Estimated by a model fitted to DFT

Within ML-predicted hybrid DFT (HSE06), B on Si's site next to Bi on C's site in 4H-SiC in P63mc (remark: shallow levels aren't counted) is found to have a (+1/+2) level relative to the valence band maximum of 0.13 eV.